Machine-learning estimates for known or invented materials (not calculations).

When Li2NiGeTe4 [Pc] is calculated with ML-r2SCAN, the electron effective mass is 1.3 electron masses.
We ran an ML model of an optimally tuned hybrid with spin-orbit coupling on orthorhombic Zn2BaSe3 [Immm] and found that its predicted band gap is 2.2 eV.
We ran ML-r2SCAN on KSr3Ir6O19 [R3] and found that its predicted band gap is 0.0 eV.
We ran ML-r2SCAN+rVV10 with HSE06 band edges on Fm-3m Pb(111) on P-1 Te3SeO8(001) (remark: this method failed a lab check) and found that its electron barrier is 0.8 eV.
We ran ML-r2SCAN on amorphous Hf77Ta20Pb3 oxide (remark: a learned potential made the glass) and found that its static dielectric constant is 19.
When rhombohedral V2LiTe3Se [R3] is calculated with ML-r2SCAN, the shear modulus is 22 GPa.
When Zr56C30S14 glass (density 1.986 g/cm³) is calculated with ML-r2SCAN+rVV10 (remark: a learned potential made the glass), the Young's modulus is 126 GPa.
We ran ML-r2SCAN+rVV10 with HSE06 band edges on PtS2 monolayer contacted by ZrC(100) (remark: this method failed a lab check) and found that its electron barrier is 0.6 eV.
When the β-AlGaO3/β-AlInxGa1−xO3 (x = 0.5) heterojunction (substrate: β-Al0.75In0.25GaO3(−201)) is calculated with an ML model of a dielectric-dependent hybrid + SOC (remark: this method failed a lab check), the hole barrier from the first layer into the second is -0.4 eV.
When cubic Pd2Ag4Co3Al2 [Fm-3m] is calculated with ML-r2SCAN, the predicted band gap is 0.0 eV.
We ran ML-r2SCAN with HSE06 band edges on YPd3/Si(110), with segregated Y (remark: this method failed a lab check) and found that its electron barrier is 0.5 eV.
We ran ML-r2SCAN with HSE06 band edges on AuIn2 on AlP(001) (remark: this method failed a lab check) and found that its electron barrier is 0.9 eV.
When the InxAl1−xP (x = 0.5625)/AlxGa1−xP (x = 0.75) heterojunction (substrate: GaAs(001)) is calculated with ML-HSE06 + SOC (remark: this method failed a lab check), the hole barrier from the first layer into the second is 0.0 eV.
When PtIn2 on 6H-SiC(0001) is calculated with ML-r2SCAN, the interface energy is 1.7 J/m².
When the orthorhombic Ag5Gd3 (1 1 1) surface [Cmcm] is calculated with ML-RPBE, the adsorption energy of H by RPBE is -0.4 eV.
We ran ML-r2SCAN with HSE06's shift on In2O3-ZnO-SiO2 glass (35.1 mol% In2O3 and 18.9 mol% SiO2, balance ZnO) (remark: a learned potential made the glass; this method failed a lab check) and found that its predicted Tauc gap is 2.4 eV.